Rough figures, taken from calculations and perturbed at random

approximate HSE06 predicts that Sr substituting Zr and migrating via a Zr vacancy carrying total charge -6 in ZrO2 (monoclinic) (remark: The guest and the vacancy have formal charges of one sign, so they may repel, and be kept together only by the definition) has a migration barrier (along [0 1 0]) of 3.07 eV.

approximate HSE06 gives Y on La's site in hexagonal La2O3 (remark: a level of Y_La(-1) may be missing) a 0/-1 level, VBM-referenced of 5.44 eV.

approximate HSE06 gives Al on Ga's site next to Cd on Ga's site in wurtzite GaN a binding energy of the complex formed via Al_Ga(0) + Cd_Ga(0) → Al_Ga–Cd_Ga(0) of 0.1 eV.

approximate HSE06 gives gallium at a silicon site paired with indium substituting for silicon in diamond cubic Si (space group Fd-3m) a E(-1/-2) − E_VBM of 1.18 eV.

approximate r2SCAN predicts that N on O moving with a neighbouring V_O with charge +1 in anatase TiO2 (remark: The lowest form's or the saddle's largest moves, in the smaller cell and then in HSE06, add up to over 0.8 Å, so HSE06's value is less sure) has a hopping barrier for long-range diffusion (along [0 1 0]) of 1.61 eV.

approximate HSE06 predicts that the nearest-neighbour configuration of an extra H atom between lattice sites and one Ta atom in place of a host Hf atom in HfO2 (space group Pca21) has a charge-neutral pair binding energy of 2.37 eV.

approximate HSE06 predicts that the C-on-N substitution adjacent to the N-on-O substitution in sinoite (Si2N2O) has a thermodynamic charge transition level (+2/+1) from the valence band of 0.47 eV.

approximate HSE06 gives Al at a Zr site beside Al substituting for Hf in Hf0.5Zr0.5O2 in hafnia's polar orthorhombic form, with Hf and Zr in alternate (001) planes (remark: the host may rearrange around Al_Hf–Al_Zr(0)) a 0/-2 level relative to the VBM of 1.61 eV.

approximate HSE06 predicts that the first-neighbour pair formed by the C interstitial and substitutional Ge on the Si site in 4H-SiC has a location of ε(0/-1) above the valence band edge of 2.62 eV.

approximate HSE06 gives substitutional N on the O sublattice in bixbyite In2O3 an energy of the +3/+2 transition above the valence band top of 1.44 eV.

approximate HSE06 gives S on O's site next to interstitial Li in monoclinic Ga2O3 a position of the +3/+1 level above the VBM of 1.35 eV.

approximate HSE06 gives Be_B–V_B pair carrying total charge -4 in BN (space group F-43m) (zinc-blende) (remark: The guest and the vacancy have formal charges of one sign, so they may repel, and be kept together only by the definition) a migration barrier (in all three dimensions) of 3.59 eV.